Surrogate-model predictions

1. wurtzite GaN (space group P63mc), S on N's site next to Sr on Ga's site: ML-predicted hybrid DFT (HSE06) binding energy (positive if bound) for (S(N)-Sr(Ga))× formed from S(N)• + Sr(Ga)′ 0.39 eV
2. monoclinic HfO2 (space group P21/c), Li on Hf's site next to Sc on Hf's site: ML-predicted hybrid DFT (HSE06) binding energy (positive if bound) for neutral pair from neutral constituents 0.9 eV
3. HfZrO4 (space group Pc), Ga on Zr's site next to S on O's site, an ordered alloy: surrogate hybrid DFT (HSE06) binding energy (positive if bound) for (Ga(Zr)-S(O))• formed from Ga(Zr)′ + S(O)•• 1.61 eV
4. monoclinic Ga2O3, nearest-neighbor Sb(Ga)–Be(Ga) pair: ML-predicted hybrid DFT (HSE06) binding energy (positive if bound) for neutral pair from neutral constituents 2.72 eV
5. diamond cubic Si (space group Fd-3m), nearest-neighbor H(i)–Se(Si) pair: estimated hybrid DFT (HSE06) binding energy (positive if bound) for (Se(Si)-H(i))• formed from Se(Si)× + H(i)• 1.77 eV
6. 4H-SiC (space group P63mc), interstitial Cl next to interstitial Co: surrogate hybrid DFT (HSE06) binding energy (positive if bound) for (Cl(i)-Co(i))•• formed from Cl(i)• + Co(i)• 0.13 eV
7. hexagonal La2O3 (space group P-3m1), nearest-neighbor Cr(i)–Cr(i) pair: surrogate hybrid DFT (HSE06) binding energy (positive if bound) for (Cr(i)-Cr(i))× formed from Cr(i)× + Cr(i)× 0.96 eV
8. low quartz (SiO2), nearest-neighbor N(i)–C(Si) pair: ML-estimated hybrid DFT (HSE06) binding energy (positive if bound) for Fermi energy at the valence band edge 1.08 eV